W3Te2Se4 (P3m1); ML-r²SCAN+rVV10; effective mass of a hole (m*_h): 0.9 mₑ
MnAs₃(CO₄)₆ (P1, triclinic); ML-r²SCAN+U; effective mass of a hole (m*_h): 15 mₑ
KInMo₂O₈ (Pnma, orthorhombic); ML-r²SCAN; effective mass of a hole (m*_h): 6 mₑ
Rb₂CoPdO₄ (Amm2, orthorhombic); ML-r²SCAN+U; effective mass of a hole (m*_h): 7 mₑ